Estimates, from a fitted model

Columns: ML-estimated volume per atom [Å³]; ML-estimated thermal conductivity [W/(cm K)]; ML-estimated incompressibility [GPa]; ML-estimated shear modulus [GPa]; ML-estimated formation enthalpy [eV/atom]
K2Ag3YbTe4 = 30.0, 0.0061, 30.5, 11.6, -0.84
Ba2MnFeO5 = 14.93, 0.0247, 109, 48.1, -2.47
SiH7C2I3N2 = 17.51, 0.0141, 10.0, 5.6, -0.35
CeSi2Os2 = 17.24, 0.176, 154, 78, -0.71
Sm2Pd2GeO7 = 12.81, 0.0340, 153, 63, -2.36
TeC₆N₂I₄ = 25.9, 0.0216, 9.9, 5.4, 0.47
MgCu₃H₆P₂O₆ = 10.81, 0.0140, 42.2, 20.9, -1.29
LiTaN₂ = 10.31, 0.069, 151, 102, -1.21